KZn₄B₃O₉ (P2/c), (101̄) surface plane
functional: ML-r2SCAN
surface energy σ: 0.68 J m⁻²

Ni₃Cu₉Te₈Se₄ (P3m1)
functional: ML-r2SCAN+rVV10
predicted energy band gap: 0.00 eV